Surrogate-model predictions

ML-predicted r2SCAN run on rhombohedral LiTaO3, interstitial Ge with charge +2 finished: migration barrier = 1.49 eV
ML-estimated HSE06 run on HfZrO4 [Pc], substitutional B on the Hf site in the first coordination shell of an empty Hf lattice site, an ordered alloy finished: neutral binding energy = 1.22 eV
ML-estimated r2SCAN run on tetragonal SrTiO3, interstitial N atoms [-3] finished: migration barrier = 1.62 eV
ML-HSE06 run on monoclinic ZrO2, complex of W occupying one Zr site and the Na-on-Zr substitution at nearest-neighbour separation (remark: shallow levels aren't counted) finished: +1/-1 charge-state transition energy above the VBM = 1.19 eV
surrogate HSE06 run on h-BN [P63/mmc], single Ti atom replacing B in the first coordination shell of B at a site normally held by N finished: charge-neutral pair binding energy = 1.75 eV
surrogate HSE06 run on 3C-SiC [F-43m], In substituting for Si as a nearest neighbour of the Fe interstitial finished: binding energy (positive if they attract) (In_Si(0) + Fe_i(+2) → In_Si–Fe_i(+2)) = 1.34 eV
estimated HSE06 run on orthorhombic Si2N2O, F atom occupying an O site next to an extra, interstitial Mn atom finished: binding energy for E_F pinned at the conduction band's bottom = 0.11 eV
ML-HSE06 run on bixbyite In2O3, Si_i^0 finished: kinetic barrier to long-range diffusion = 1.42 eV
ML-estimated HSE06 run on silicon, B_Si substitution beside Ag substituting for Si (remark: shallow levels aren't counted) finished: thermodynamic +1/0 level above the valence band = 0.08 eV
ML-predicted HSE06 run on β-Ga2O3, P on the Ga site paired with interstitial Li finished: neutral binding energy = 0.38 eV
ML-estimated HSE06 run on wurtzite GaN, La substituting for Ga paired with a missing Ga atom (remark: shallow levels aren't counted) finished: transition level above valence band (+1/0) = 0.93 eV
surrogate r2SCAN run on Rh [Fm-3m], mobile interstitial F, fcc finished: activation energy for migration = 0.77 eV